Source of all values: a machine-learned model estimating the named method's output, not calculations or measurements. Some random noise has been added.

According to surrogate HSE06, the binding energy for neutral defects (positive = bound) for the (Mo_Ge + H_Ge) complex in diamond-cubic germanium equals 2.2 eV.
Modelling an interstitial Cl atom at the TaN (rock salt)/Ge (100) interface (remark: an idealized interface) with surrogate r²SCAN, one finds that the best-site segregation energy (interface minus semiconductor interior) is -2.7 eV.
Property: binding energy (positive = bound) for neutral defects; system: the rhenium-hydrogen pair (Re_Zr–Hᵢ) in zircon-type ZrSiO₄; surrogate HSE06 value: 4.2 eV.
System: B-terminated aluminium diboride-structured ZrB2 (0001) coated with Ru (0001), with B at a dose of 1.0e15 cm^-2 at the boundary (remark: this method has passed no lab check, and failed one on pairs that react); functional: surrogate r²SCAN+rVV10; relaxed separation work (lower of the values for leaving the impurity on the film or on the substrate): 4.34 J m-2.
The value we adopt for the surrogate r²SCAN bulk-to-interface transfer energy (dopant energy at the best interface site minus that in the semiconductor) of substitutional N at the interface that Si (100) forms with Hf4CuSi4 (remark: an idealized interface) is -2.7 eV.
The surrogate r²SCAN result for the relaxed work of separation (impurity left on the energetically preferred surface) of the Cu3Au (111)/CrB-structured VB (101) stack with a sheet density of 3.0e14 B atoms per cm² between the layers (remark: not checked against measurements) is 3.08 J m-2.
As for P occupying one Si site at the interface of Ca on SiGe (110) (remark: an idealized interface), the segregation energy (energy change on moving the dopant from inside the semiconductor to its most stable interface site) with surrogate r²SCAN comes out at -0.99 eV.
For a system consisting of Rh (001) on delafossite-structured PdCoO2 (01-12) with O at 0.17 monolayer coverage where the two meet (remark: not checked against measurements), the surrogate r²SCAN relaxed work of separation is about 2.1 J m-2.
Checked the surrogate r²SCAN relaxed work of separation (impurity left on the energetically preferred surface) for an overlayer of Sn (100) on rock salt-structured LiF (001) with 5.6e14 atoms/cm² of O at the buried interface (remark: not checked against measurements) and got 0.1 J m-2.
